These calculated values have been blurred a little, so none is exact

Within approximate r2SCAN, K hopping between interstitial positions in 3C-SiC (charge state +1, unpaired electrons: 2) (remark: If the spin changes on the way, to 0 unpaired electrons, the barrier in r2SCAN could be as low as 1.42 eV; If the spin changes on the way, to 0 unpaired electrons, the barrier in HSE06 could be as low as 1.24 eV) is found to have a migration barrier in all three dimensions of 1.53 eV.
Within approximate HSE06, N hopping between interstitial positions in zircon-type ZrSiO4 (charge state -3) is found to have a migration barrier in all three dimensions of 1.51 eV.
Zr migration by the vacancy mechanism in Ru [P63/mmc] (hcp, on Ru's site, paired with a vacancy of Ru) was studied in approximate r2SCAN, where its migration barrier in all three dimensions equals 2.08 eV.
Within approximate r2SCAN, In migration by the vacancy mechanism in AlN [P63mc] (wurtzite, on Al's site, paired with a vacancy of Al, charge -3) is found to have a (0 0 1) in-plane migration barrier of 2.45 eV.